Estimated by a model fitted to DFT

| Crystal | Functional | Work of separation [J/m²] |
|---|---|---|
| B₆P(101̄1)/RbF(100) interface | ML-predicted r2SCAN+rVV10 | 0.3 |
| ScSb(100)/MoB₂(101̄1) interface | ML-predicted r2SCAN+rVV10 | 2.6 |